Estimates, from a fitted model

For each compound: ML-estimated elastic constant C12 [GPa]; ML-estimated melting temperature [K]; ML-estimated room-temperature thermal conductivity [W/(m K)]
Tc2Fe5CO11 is 111 1479 2.7
Pb0.05Zr0.95Br3.1 is 8.2 841 0.9
Ti3Si is 92 1998 12
Ni0.97Rh0.03 is 154 1682 130
Ba3HoRhS6 is 37.4 1689 0.9